{"compound": "Si0.15625Ge0.84375–Si0.53125Ge0.46875 heterointerface, coherently strained to (001)-oriented Si0.5Ge0.5", "method": "ML-HSE06 with spin–orbit coupling", "remark": "this method failed a lab check", "electron barrier from the first layer into the second [eV]": -0.22}
{"compound": "In0.5625Ga0.4375As0.1875P0.8125–Al0.375Ga0.625As0.6875P0.3125 heterointerface, coherently strained to (001)-oriented InP", "method": "ML-HSE06 with spin–orbit coupling", "remark": "this method failed a lab check", "electron barrier from the first layer into the second [eV]": 0.26}
{"compound": "In0.3125Ga0.6875As–In0.25Al0.125Ga0.625As0.875Sb0.125 heterointerface, coherently strained to (110)-oriented GaAs", "method": "ML-HSE06 with spin–orbit coupling", "remark": "this method failed a lab check", "electron barrier from the first layer into the second [eV]": 0.19}
{"compound": "Al0.875Ga0.125Sb–In0.125Al0.6875Ga0.1875Sb heterointerface, coherently strained to (110)-oriented GaSb", "method": "ML-HSE06 with spin–orbit coupling", "remark": "this method failed a lab check", "electron barrier from the first layer into the second [eV]": -0.02}
{"compound": "In0.9375Ga0.0625As/CdS0.9375Te0.0625 on GaAs(110)", "method": "ML-HSE06 with spin–orbit coupling", "remark": "this method failed a lab check", "electron barrier from the first layer into the second [eV]": 0.11}
{"compound": "Al0.9375Ga0.0625As0.3125Sb0.6875–Zn0.1875Cd0.6875Mg0.125S0.8125Se0.1875 heterointerface, coherently strained to (001)-oriented GaSb", "method": "ML-HSE06 with spin–orbit coupling", "remark": "this method failed a lab check", "electron barrier from the first layer into the second [eV]": -0.84}
{"compound": "ZnSe–In0.3125Al0.6875As heterointerface, coherently strained to (001)-oriented GaAs0.5625P0.4375", "method": "ML-HSE06 with spin–orbit coupling", "remark": "this method failed a lab check", "electron barrier from the first layer into the second [eV]": -0.01}
{"compound": "Al0.1875Ga0.8125As/In0.9375Ga0.0625P on AlAs(001)", "method": "ML-HSE06 with spin–orbit coupling", "remark": "this method failed a lab check", "electron barrier from the first layer into the second [eV]": -0.27}
{"compound": "In0.625Ga0.375P–In0.1875Al0.8125As heterointerface, coherently strained to (001)-oriented InP", "method": "ML-HSE06 with spin–orbit coupling", "remark": "this method failed a lab check", "electron barrier from the first layer into the second [eV]": 0.37}
{"compound": "InP/Al0.375Ga0.625As0.125Sb0.875 on InP(001)", "method": "ML-HSE06 with spin–orbit coupling", "remark": "this method failed a lab check", "electron barrier from the first layer into the second [eV]": 0.66}
{"compound": "Ge–In0.125Al0.875P heterointerface, coherently strained to (110)-oriented GaAs", "method": "ML-HSE06 with spin–orbit coupling", "remark": "this method failed a lab check", "electron barrier from the first layer into the second [eV]": -0.13}
{"compound": "Al0.5625Ga0.4375Sb–Cd0.1875Mg0.8125Se0.75Te0.25 heterointerface, coherently strained to (001)-oriented InAs", "method": "ML-HSE06 with spin–orbit coupling", "remark": "this method failed a lab check", "electron barrier from the first layer into the second [eV]": -0.38}
{"compound": "Al0.6875Ga0.3125Sb–InAs0.0625P0.9375 heterointerface, coherently strained to (001)-oriented Zn0.5625Mg0.4375Te", "method": "ML-HSE06 with spin–orbit coupling", "remark": "this method failed a lab check", "electron barrier from the first layer into the second [eV]": -1.02}
{"compound": "Al0.125Ga0.875N–In0.375Al0.5Ga0.125N heterointerface, coherently strained to (0001)-oriented Al0.1875Ga0.8125N", "method": "ML-HSE06 with spin–orbit coupling", "remark": "this method failed a lab check", "electron barrier from the first layer into the second [eV]": -0.68}
{"compound": "In0.9375Ga0.0625As0.75Sb0.25/In0.4375Al0.5625As0.5Sb0.5 on GaSb(110)", "method": "ML-HSE06 with spin–orbit coupling", "remark": "this method failed a lab check", "electron barrier from the first layer into the second [eV]": 0.82}
{"compound": "GaP–AlP0.625Sb0.375 heterointerface, coherently strained to (001)-oriented GaAs", "method": "ML-HSE06 with spin–orbit coupling", "remark": "this method failed a lab check", "electron barrier from the first layer into the second [eV]": -0.06}
{"compound": "Cd0.0625Zn0.9375O/Mg0.125Zn0.875O on In0.3125Al0.25Ga0.4375N(10−10)", "method": "ML-HSE06 with spin–orbit coupling", "remark": "this method failed a lab check", "electron barrier from the first layer into the second [eV]": 0.29}
{"compound": "InAs–Hg0.4375Cd0.5625S0.625Se0.375 heterointerface, coherently strained to (001)-oriented CdSe0.3125Te0.6875", "method": "ML-HSE06 with spin–orbit coupling", "remark": "this method failed a lab check", "electron barrier from the first layer into the second [eV]": 0.05}
{"compound": "Hg0.5Zn0.125Mg0.375S0.375Se0.5Te0.125–In0.625Ga0.375As heterointerface, coherently strained to (001)-oriented Zn0.625Cd0.375Se", "method": "ML-HSE06 with spin–orbit coupling", "remark": "this method failed a lab check", "electron barrier from the first layer into the second [eV]": 0.04}
{"compound": "In0.5Ga0.5As0.5625Sb0.4375–GaSb heterointerface, coherently strained to (001)-oriented InAs0.625Sb0.375", "method": "ML-HSE06 with spin–orbit coupling", "remark": "this method failed a lab check", "electron barrier from the first layer into the second [eV]": 0.50}
{"compound": "AlSb–Al0.5625Ga0.4375As0.3125Sb0.6875 heterointerface, coherently strained to (001)-oriented In0.75Al0.25As", "method": "ML-HSE06 with spin–orbit coupling", "remark": "this method failed a lab check", "electron barrier from the first layer into the second [eV]": 0.06}
{"compound": "Ge–In0.75Al0.25P heterointerface, coherently strained to (001)-oriented GaAs", "method": "ML-HSE06 with spin–orbit coupling", "remark": "this method failed a lab check", "electron barrier from the first layer into the second [eV]": 0.22}
{"compound": "Hg0.5Mg0.5Se0.125Te0.875–Zn0.25Cd0.75Te heterointerface, coherently strained to (001)-oriented In0.8125Ga0.1875Sb", "method": "ML-HSE06 with spin–orbit coupling", "remark": "this method failed a lab check", "electron barrier from the first layer into the second [eV]": 0.35}
{"compound": "InP–In0.1875Al0.8125P0.25Sb0.75 heterointerface, coherently strained to (110)-oriented InP", "method": "ML-HSE06 with spin–orbit coupling", "remark": "this method failed a lab check", "electron barrier from the first layer into the second [eV]": 0.45}
{"compound": "In0.5625Ga0.4375As–InP0.625Sb0.375 heterointerface, coherently strained to (001)-oriented Al0.75Ga0.25Sb", "method": "ML-HSE06 with spin–orbit coupling", "remark": "this method failed a lab check", "electron barrier from the first layer into the second [eV]": 0.38}
{"compound": "Zn0.1875Cd0.8125Te/In0.3125Al0.6875As0.375Sb0.625 on InP(001)", "method": "ML-HSE06 with spin–orbit coupling", "remark": "this method failed a lab check", "electron barrier from the first layer into the second [eV]": 0.27}
{"compound": "Ge/Si0.59375Ge0.40625 on Ge(110)", "method": "ML-HSE06 with spin–orbit coupling", "remark": "this method failed a lab check", "electron barrier from the first layer into the second [eV]": -0.20}
{"compound": "CdS0.875Te0.125–Cd0.25Mg0.75S heterointerface, coherently strained to (001)-oriented GaAs", "method": "ML-HSE06 with spin–orbit coupling", "remark": "this method failed a lab check", "electron barrier from the first layer into the second [eV]": 0.97}
{"compound": "Al0.0625Ga0.9375As0.5625Sb0.4375–GaAs heterointerface, coherently strained to (001)-oriented InP", "method": "ML-HSE06 with spin–orbit coupling", "remark": "this method failed a lab check", "electron barrier from the first layer into the second [eV]": -0.24}
{"compound": "GaAs0.5625P0.3125Sb0.125–ZnTe heterointerface, coherently strained to (110)-oriented Ge", "method": "ML-HSE06 with spin–orbit coupling", "remark": "this method failed a lab check", "electron barrier from the first layer into the second [eV]": 0.38}
{"compound": "Si0.46875Ge0.53125–Si0.90625Ge0.09375 heterointerface, coherently strained to (001)-oriented Si0.5Ge0.5", "method": "ML-HSE06 with spin–orbit coupling", "remark": "this method failed a lab check", "electron barrier from the first layer into the second [eV]": -0.39}
{"compound": "Al0.875Ga0.125Sb–InAs heterointerface, coherently strained to (110)-oriented CdTe", "method": "ML-HSE06 with spin–orbit coupling", "remark": "this method failed a lab check", "electron barrier from the first layer into the second [eV]": -1.58}